Learned estimates of DFT results for known or invented materials:

## Pd2IrSc4O (space group No. 166)
ML-r²SCAN results
hydrostatic bulk modulus: 140 GPa

## SnAg2Mg8 (space group No. 44)
ML-r²SCAN results
hydrostatic bulk modulus: 47 GPa

## UScAgSe2S (space group No. 63)
ML-r²SCAN results
hydrostatic bulk modulus: 66 GPa

## Mo3Y (space group No. 99)
ML-r²SCAN results
hydrostatic bulk modulus: 131 GPa

## Y7LaSe3O9 (space group No. 164)
ML-r²SCAN results
hydrostatic bulk modulus: 118 GPa

## CrN4 (space group No. 12)
ML-r²SCAN results
hydrostatic bulk modulus: 31 GPa

## AlCo2Zr2 (space group No. 65)
ML-r²SCAN results
hydrostatic bulk modulus: 125 GPa

## In3Au2Ca2 (space group No. 12)
ML-r²SCAN results
hydrostatic bulk modulus: 58 GPa

## Mg4CaGe3 (space group No. 123)
ML-r²SCAN results
hydrostatic bulk modulus: 54 GPa

## SrScGe4N7 (space group P63mc)
ML-r²SCAN results
hydrostatic bulk modulus: 169 GPa

## GaAuCo2 (space group No. 121)
ML-r²SCAN results
hydrostatic bulk modulus: 156 GPa

## C8H8GdNO9 (space group No. 2)
ML-r2SCAN+rVV10 results
hydrostatic bulk modulus: 23 GPa